Estimates from a network trained on simulations for materials that may not exist

Within ML-r²SCAN+U, BiCrO4 (Fddd) is found to have a plasma frequency of 0.56 eV. Zn5Ga5Fe2 (I4/mmm) was studied in ML-r2SCAN meta-GGA, where its plasma frequency equals 3.70 eV. ThPaSbTe (P3) was studied in ML-r2SCAN meta-GGA, where its plasma frequency equals 2.13 eV. trigonal Y4Zn2Bi4Pd3Pt5 (P31m) was studied in ML-r2SCAN meta-GGA, where its plasma frequency equals 2.96 eV. orthorhombic Sr4MgCu3 (Pmmm) was studied in ML-r2SCAN meta-GGA, where its plasma frequency equals 4.27 eV. monoclinic RhCu7O12 (Cm) was studied in ML-r²SCAN+U, where its plasma frequency equals 1.08 eV. Within ML-r2SCAN meta-GGA, orthorhombic Sr2Pd4Zn3 (Fmmm) is found to have a plasma frequency of 4.16 eV. hexagonal BaHg2 (P6/mmm) was studied in ML-r2SCAN meta-GGA, where its plasma frequency equals 4.25 eV.